Estimated by a model fitted to DFT

1. rock salt magnesium oxide, interstitial N diffusion, q = +3: surrogate r²SCAN migration barrier 1.34 eV
2. rutile germanium dioxide, interstitial Pt diffusion, q = +1: ML-estimated HSE migration barrier 0.79 eV
3. monoclinic zirconia, As–vacancy pair moving on the Zr sublattice, q = -3: ML-HSE migration barrier 3.48 eV
4. corundum alumina, Re–vacancy pair moving on the Al sublattice, q = -2: ML-estimated HSE migration barrier 2.9 eV
5. α-quartz silica, interstitial S diffusion, q = +2: ML-predicted HSE migration barrier 0.97 eV
6. Si2N2O [Cmc21], Sr migration by the interstitial mechanism, orthorhombic, charge +2: ML-estimated r²SCAN migration barrier 1.1 eV
7. hexagonal boron nitride, interstitial Ru diffusion, q = 0: surrogate r²SCAN migration barrier 0.31 eV
8. LaAlO3 [R-3c], As migration by the interstitial mechanism, rhombohedral, charge +5: surrogate r²SCAN migration barrier 2.79 eV
9. Au [Fm-3m], Ga migration by the vacancy mechanism, fcc, on Au's site, paired with a vacancy of Au: ML-estimated r²SCAN migration barrier 0.43 eV
10. wurtzite aluminum nitride, interstitial Si diffusion, q = +2: estimated r²SCAN migration barrier 1.35 eV
11. zinc blende indium phosphide, interstitial S diffusion, q = +1: surrogate HSE migration barrier 1.16 eV
12. diamond-cubic carbon, interstitial Pt diffusion, q = +2: estimated r²SCAN migration barrier 4.23 eV